Predictions of a model fitted to DFT for materials that may not exist

[ML-r2SCAN+rVV10] amorphous Al60Ga28In12 oxide (remark: a learned potential made the glass): formation energy = -2.7 eV atom⁻¹
[ML-r2SCAN] ThPt3Be (space group P4mm): K_0 = 173 GPa
[ML-r2SCAN] Sc31AsO64 (space group Cm), (010) surface: surface formation energy = 1.2 J/m²
[an ML model of a dielectric-dependent hybrid + SOC] BiScO3–Y0.5Bi0.5Al0.25Sc0.75O3 heterointerface, (001) orientation, at the in-plane lattice constant of KNb0.5Sb0.5O3 (remark: this method failed a lab check): E_c(second layer) - E_c(first layer) = 0.6 eV
[ML-r2SCAN+rVV10] amorphous B37Sc35Al28 oxide (remark: a learned potential made the glass): mass per unit volume = 3.0 g/cc
[ML-r2SCAN] amorphous HfO2–largely disordered Tc3Sr interface (remark: a learned potential made the glass; this method failed a lab check): EWF = 3.4 eV
[an ML model of a learned potential] amorphous Sb-As (19 at.% As, balance Sb): density (d) = 5.8 g/cc
[ML-HSE06] KBr2 (space group C2/m): estimated band-gap energy = 2.9 eV
[ML-HSE06] Rb4P2S6·4H2O (space group P2_1/c), (11-2) surface, from the bulk band edges: IP = 5.2 eV
[ML-PBEsol+U] Pd2Ru3O8 (space group C2/m): static k value = 19
[an ML model of the study of a defect (r2SCAN, against HSE06's band edges)] SrAcAlTiO6 (space group R3m), zinc interstitial (Zn_i) (remark: further charges may be stable): defect formation enthalpy at mid-gap E_F under the growth conditions most favourable to the defect = 3.8 eV
[ML-r2SCAN+rVV10 with HSE06 band edges] Mg2FCl3 (space group R-3m), Cl vacancy, in the growth that favours it most (remark: further charges may be stable): formation energy (E_F = E_g/2) = 0.3 eV
[ML-r2SCAN] Zn4In8CoPt3 (space group P4/mmm): resistivity ρ at 300 K = 17 μΩ cm
[ML-HSE06] RbKYb2P2 (space group P4mm): ε_inf = 5.9
[ML-r2SCAN+rVV10] AsO2(PO3) (space group Cc): effective mass of electrons = 0.6 m_0
[ML-r2SCAN] amorphous Ag64Zr24Na8Bi4 oxide (remark: a learned potential made the glass): dielectric constant κ (static) = 19
[ML-r2SCAN+rVV10] RaNiS2 (space group Cmcm) (remark: without LO-TO splitting): highest optical phonon frequency at Γ = 351 1/cm
[ML-r2SCAN+rVV10 with HSE06 band edges] P-4m2 AlInP2(001) [zincblende (100)] on Pca21 Bi2MoO6(100): E_v(film) - E_v(substrate) = 2.2 eV
[ML-r2SCAN with HSE06's shift] amorphous Mg-Al-Hf-O (cation ratio Mg:Al:Hf = 51:25:24) (remark: a learned potential made the glass; this method failed a lab check): estimated Tauc optical gap = 5.4 eV
[an ML model of the study of adsorption in HSE06 (starting from r2SCAN's structures)] MgCdSeS (space group R3m), (11-20) surface: adsorption energy E_ads of H at the HSE06 level = 1.5 eV
[ML-HSE06] TiPdAu2 (space group I4/mmm): estimated band-gap energy = 0.0 eV
[ML-r2SCAN with HSE06 band edges] film of La2Ni3 on CdTe(001) (remark: this method failed a lab check): Φ_Bn = -0.1 eV
[ML-r2SCAN] RhPt2Be3 (space group P-3m1), (10-13) surface: E_vac − E_F = 4.9 eV
[ML-r2SCAN] BaCaSn4Ir6 (space group P4/mmm): K_0 = 118 GPa